# A fitted model's guesses for known or invented materials (not first-principles results)

[ML-r2SCAN] SrSnSeO6 (space group P-31c): hole mass = 8 m_e
[ML-r2SCAN+rVV10] amorphous Nb0.71P0.29O1.148N0.902 (remark: a learned potential made the glass): density = 4.5 g/cm³
[ML-r2SCAN0] Gd6C6Se2N7Cl11 (space group P-1): electronic permittivity = 3.2
[ML-r2SCAN] amorphous Zr55Cr19B26 (remark: a learned potential made the glass; the modulus is about 15% above a fully relaxed glass's): Young's modulus = 104 GPa
[ML-HSE06] amorphous Y0.63Si0.37O0.932N0.502 (remark: a learned potential made the glass): estimated gap with tail states = 4.0 eV
[ML-r2SCAN+rVV10] NaAlSeS (space group I2_12_12_1), (011) surface: ionization energy = 5.4 eV
[ML-r2SCAN+rVV10] YAgSn (space group P6_3mc): shear modulus = 48 GPa
[an ML model of a learned potential] amorphous 93SiO2-7Y2O3 (mol%): density = 2.5 g/cm³
[ML-r2SCAN+rVV10] Na(110) on a rock salt-type HfN(110) substrate (remark: this method failed a lab check): work of separation = 1.6 J/m²
[ML-r2SCAN+rVV10 with HSE06 band edges] P212121 BaSiO3(001) on P-3m1 La2O3(0001): valence offset (film less substrate) = -1.0 eV
[ML-r2SCAN with HSE06 band edges] ScIr2 on AlGaN2(0001) (remark: this method failed a lab check): electron barrier = 1.5 eV
[ML-r2SCAN+U] AcNiO2(O2) (space group P-1), (011) surface: surface energy = 0.7 J/m2
[ML-r2SCAN+rVV10] TiN(001) on a SrO-terminated cubic perovskite-type SrTiO3(001) substrate (remark: this method failed a lab check): work of separation = 0.8 J/m²
[ML-r2SCAN] interface between Ca5Au3 and diamond(110): interface energy = 4.0 J/m²
[ML-r2SCAN+rVV10] LaYbS3 (space group Cmcm): bulk modulus = 75 GPa
[ML-r2SCAN] CuGe2Sb3 (space group Cc): plasma frequency = 1.2 eV
[ML-r2SCAN+rVV10 with HSE06 band edges] Au(001) on SnO(001) (litharge structure): electron barrier = -0.3 eV
[ML-r2SCAN+rVV10] CsEuBrCl2 (space group P4/mbm): hole mass = 21 m_e
[ML-HSE06+SOC] Ga0.6875Al0.3125As/GaP0.1875As0.8125 heterostructure, coherently strained to (001)-oriented Ge (remark: this method failed a lab check): hole barrier from the first layer into the second = -0.1 eV
[ML-r2SCAN+rVV10 with HSE06 band edges] 1L ZrNCl in contact with TaSe2 (remark: this method failed a lab check): electron barrier = 1.0 eV
[ML-r2SCAN] TiGeSi (space group Pnma), (100) surface: surface energy = 1.4 J/m2
[ML-r2SCAN+rVV10 with HSE06 band edges] Bi2Te2S(0001) [R-3m] grown on Te2O5(10-1) [P2_1]: valence offset (film less substrate) = 2.5 eV
[ML-r2SCAN] Ba8Sr4Ca9CoPd2 (space group P1): plasma frequency = 1.3 eV
[ML-r2SCAN with hybrid band edges] amorphous Pr2O3 on GaN (remark: a learned potential made the glass; this method failed a lab check; 4f levels left out): electron barrier = 1.4 eV